Estimated by a model fitted to DFT

{"compound": "Pm-3m Sc3InN(100) on Fd-3m Ge(100)", "method": "estimated r2SCAN+rVV10", "remark": "this method failed a lab check: work of separation", "work of separation [J/m²]": 2.22}
{"compound": "P42/mnm RuO2(100) on I-42d CuGaS2(110)", "method": "estimated r2SCAN+rVV10", "remark": "this method failed a lab check: work of separation", "work of separation [J/m²]": 0.81}
{"compound": "Cd(0001) on LiCl(110) (rock salt structure)", "method": "estimated r2SCAN+rVV10", "remark": "this method failed a lab check: a work of adhesion's change between two substrates", "work of separation [J/m²]": 0.33}
{"compound": "film of Pm-3m NdCd (111) on I4/mmm indium (110)", "method": "estimated r2SCAN+rVV10", "work of separation [J/m²]": 1.92}
{"compound": "film of Im-3m radium (110) on Fm-3m nickel disilicide (111)", "method": "estimated r2SCAN+rVV10", "work of separation [J/m²]": 1.59}
{"compound": "gold (001) on top of Ta-terminated ditantalum nitride (0001) (ε-Fe2N type)", "method": "estimated r2SCAN+rVV10", "remark": "this method has passed no lab check, and failed one on pairs that react", "work of separation [J/m²]": 4.51}
{"compound": "film of P4_2/mnm chromium dioxide (101) on Pm-3m TiTc (111)", "method": "estimated r2SCAN+rVV10", "work of separation [J/m²]": 4.48}
{"compound": "film of P-6m2 niobium nitride (10-11) on P2_1/c arsenic trisulfide (010)", "method": "estimated r2SCAN+rVV10", "remark": "this method failed a lab check: work of separation", "work of separation [J/m²]": 2.84}
{"compound": "film of I4/mcm Mo5Ge3 (101) on Pm-3m ScPd3 (111)", "method": "estimated r2SCAN+rVV10", "work of separation [J/m²]": 3.39}
{"compound": "film of Fm-3m palladium (100) on Pm-3m barium stannate (100)", "method": "estimated r2SCAN+rVV10", "remark": "this method failed a lab check: work of separation", "work of separation [J/m²]": 1.8}
{"compound": "film of P4/mmm iron platinum (101) on R-3m LiPb (11-20)", "method": "estimated r2SCAN+rVV10", "work of separation [J/m²]": 2.08}
{"compound": "film of Fd-3m HfMo2 (110) on P-3m1 dititanium oxide (01-11)", "method": "estimated r2SCAN+rVV10", "work of separation [J/m²]": 3.5}
{"compound": "film of Fm-3m zirconium nitride (100) on P-3m1 CaCd2As2 (0001)", "method": "estimated r2SCAN+rVV10", "remark": "this method failed a lab check: work of separation", "work of separation [J/m²]": 1.02}
{"compound": "nickel monoaluminide (110) on top of cadmium fluoride (110) (fluorite type)", "method": "estimated r2SCAN+rVV10", "remark": "this method failed a lab check: a work of adhesion's change between two substrates", "work of separation [J/m²]": 1.42}
{"compound": "Pm-3m MgAg(110) on Cmcm CaTi2O4(010)", "method": "estimated r2SCAN+rVV10", "work of separation [J/m²]": 1.68}
{"compound": "film of Pnma Ca3SiO (100) on P4_2/mnm cobalt(II) fluoride (100)", "method": "estimated r2SCAN+rVV10", "work of separation [J/m²]": 1.99}